Properties predicted by machine learning for real and hypothetical materials (not calculations).

a-SiO2/(Yb,Ge)O_x/a-HfO2 (Yb:Ge = 75:25 in the interlayer) by ML-r2SCAN (remark: a learned potential made the glass; this method failed a lab check; the HfO2 is largely crystalline) => threshold shift -0.212 V
YInO3/KSb0.25Ta0.75O3 heterojunction (substrate: KTaO3(001)) by an ML model of a dielectric-dependent hybrid + SOC (remark: this method failed a lab check) => hole barrier from the first layer into the second 0.40 eV